| compound | space group | case | theory | remark | formation energy at the VBM for charge state 0 [eV] |
|---|---|---|---|---|---|
| BaBi5CdK9Rb2 | Pmmn, no. 59 | substitutional strontium impurity at the rubidium site, under the most favorable growth conditions for the defect | ML-r2SCAN+rVV10 with HSE06 band edges | further charges may be stable | 0.40 |